Surrogate-model predictions

SrMg₂As₂ (0001) covered by NbIr₃ (100) / ML-r²SCAN+rVV10 (remark: this method failed a lab check: work of separation) / ideal work of separation 2.51 J/m2
Nb₄O₅ (201) covered by Co₂MnGe (111) / ML-r²SCAN+rVV10 / ideal work of separation 2.85 J/m2
tetragonal HfO₂ (100) covered by HfRu (110) / ML-r²SCAN+rVV10 (remark: this method failed a lab check: work of separation) / ideal work of separation 2.11 J/m2
P63/mcm Zr5Al3C(10-11) on I4/mcm Ta2Ni(211) / ML-r²SCAN+rVV10 / ideal work of separation 4.25 J/m2
ScPt (110) covered by SiTe₂ (0001) / ML-r²SCAN+rVV10 / ideal work of separation 1.8 J/m2
CsPbF₃ (100) covered by Zr₂Se (010) / ML-r²SCAN+rVV10 (remark: this method failed a lab check: work of separation) / ideal work of separation 1.1 J/m2
SrCl₂ (111) covered by Ta₅Si₃ (110) / ML-r²SCAN+rVV10 (remark: this method failed a lab check: work of separation) / ideal work of separation 0.67 J/m2
Ni₃C (011̄2) covered by Nb₂C (100) / ML-r²SCAN+rVV10 / ideal work of separation 4.52 J/m2
Co₂Si (001) covered by YMg (100) / ML-r²SCAN+rVV10 / ideal work of separation 3.82 J/m2
fcc Co (100) covered by Re (101̄0) / ML-r²SCAN+rVV10 / ideal work of separation 4.58 J/m2
Pd (001) deposited on Ta₂O₅ (111) (B-type pentoxide type) / ML-r²SCAN+rVV10 (remark: this method failed a lab check: a work of adhesion's change between two substrates) / ideal work of separation 1.11 J/m2
I4/mcm Mo5Si3(110) on Pm-3n V3Ge(100) / ML-r²SCAN+rVV10 / ideal work of separation 4.32 J/m2
CdCN₂ (011̄2) covered by Zr₂Ni (101) / ML-r²SCAN+rVV10 (remark: this method failed a lab check: work of separation) / ideal work of separation 2.15 J/m2
CuAu (101) deposited on LaInO₃ (100) (orthorhombic perovskite type) / ML-r²SCAN+rVV10 (remark: this method failed a lab check: a work of adhesion's change between two substrates) / ideal work of separation 1.17 J/m2
CoPt (100) covered by ZrW₂ (111) / ML-r²SCAN+rVV10 / ideal work of separation 5.27 J/m2
Cd (0001) deposited on Sr-terminated SrSnO₃ (010) (orthorhombic perovskite type) / ML-r²SCAN+rVV10 (remark: this method failed a lab check: a work of adhesion's change between two substrates) / ideal work of separation 0.68 J/m2
GaPO₄ (0001) covered by TaB (001) / ML-r²SCAN+rVV10 (remark: this method failed a lab check: work of separation) / ideal work of separation 2.76 J/m2
Na(110) on RuB2(210) (ruthenium diboride structure) / ML-r²SCAN+rVV10 (remark: this method has passed no lab check, and failed one on pairs that react) / ideal work of separation 1.76 J/m2
Pd₄Se (100) covered by Ni₂Ge (001) / ML-r²SCAN+rVV10 / ideal work of separation 3.66 J/m2
Pm-3m NiAl(110) on Cmcm NiB(010) / ML-r²SCAN+rVV10 / ideal work of separation 3.09 J/m2
RbLaO₂ (0001) covered by TiRu (110) / ML-r²SCAN+rVV10 (remark: this method failed a lab check: work of separation) / ideal work of separation 0.51 J/m2
AlF₃ (011̄2) covered by V₂AlC (0001) / ML-r²SCAN+rVV10 (remark: this method failed a lab check: work of separation) / ideal work of separation 0.94 J/m2
Lu (101̄0) covered by Nb (100) / ML-r²SCAN+rVV10 / ideal work of separation 3.22 J/m2
P63/mmc MgMoN2(10-12) on F-43m VFeSb(100) / ML-r²SCAN+rVV10 / ideal work of separation 2.65 J/m2
Cmcm CrB(010) on Cmc21 WP2(010) / ML-r²SCAN+rVV10 / ideal work of separation 3.07 J/m2
AgYTe₂ (001) covered by TiC (100) / ML-r²SCAN+rVV10 (remark: this method failed a lab check: work of separation) / ideal work of separation 0.64 J/m2
Ag₂BaGeS₄ (100) covered by Ir₂Si (100) / ML-r²SCAN+rVV10 (remark: this method failed a lab check: work of separation) / ideal work of separation 1.68 J/m2
P63/mmc AuSn(10-10) on Pm-3m ScRh3(100) / ML-r²SCAN+rVV10 / ideal work of separation 2.78 J/m2
LiC (011) covered by HfMo₂ (110) / ML-r²SCAN+rVV10 (remark: this method failed a lab check: work of separation) / ideal work of separation 2.17 J/m2
Fm-3m Pt(100) on P-62m CaAgAs(10-10) / ML-r²SCAN+rVV10 (remark: this method failed a lab check: work of separation) / ideal work of separation 3.18 J/m2
Pm-3m CoAl(110) on R-3m Ba2NF(01-12) / ML-r²SCAN+rVV10 (remark: this method failed a lab check: work of separation) / ideal work of separation 0.74 J/m2
Pm-3m HfRu(110) on P63/mmc Zr3Al3C5(0001) / ML-r²SCAN+rVV10 / ideal work of separation 3.03 J/m2